Estimates, from a fitted model

# ML-estimated energy gap [electronvolts]; ML-estimated point of fusion [kelvin]; ML-estimated thermal conductivity k [W/mK]; ML-estimated Debye temperature [K]
Cmc2_1 Na2CoSe2 1.71, 1021, 1.7, 215
P2_1/c B20.8C5.2H16S2 4.35, 664, 5.4, 464
Li3LaSb2 0.57, 1446, 2.4, 302
YSc(AlO3)2 6.38, 2078, 5.0, 716
Cu1.001Ga4.286Nb0.1Se8.613 1.68, 1213, 2.3, 237
SnHf0.01Zr0.99Se3 1.00, 1291, 1.2, 193
F-43m MnZn4O5 3.10, 1849, 10, 393
CuTi2O5 2.26, 1794, 3.8, 544
Li2N5.82B0.18O15 3.87, 424, 1.9, 287
RbInGe2Se6 2.16, 947, 0.65, 173
Sr5Sb4Se15 1.32, 995, 0.65, 192
Pnma KAgS 2.06, 1003, 0.9, 211
CeZn3As3 0.33, 1417, 2.5, 280
Mg3Sb1.5Bi0.49Te0.009Se0.001 0.42, 1225, 1.2, 207
Cs0.99Na0.01 3.52, 290, 22, 39.9
Ba0.2Ca0.8Zn2N2 1.81, 1589, 4.5, 496
VSi0.92Ge0.08Te3 0.32, 1150, 1.3, 214
V7Te3SeO13 1.09, 1151, 1.8, 314
BiOP0.19N0.81 1.82, 1082, 1.9, 234
CeTlAsO 0.68, 1499, 1.5, 201
MgCl1.88Br0.12 7.34, 960, 3.0, 278
Hg0.94Bi0.06S 1.72, 888, 0.57, 142
Ba1.94CaSr0.06WO6 3.60, 2499, 2.3, 379
Zr2SbS10 1.95, 1036, 1.8, 227